Estimates, from a fitted model

Ca0.98Zn0.02Cl2O8 datasheet
ML-estimated highest phonon frequency (typ.): 1254 cm⁻¹
ML-estimated highest Γ-point phonon frequency (Cs4CdP2): 350 cm⁻¹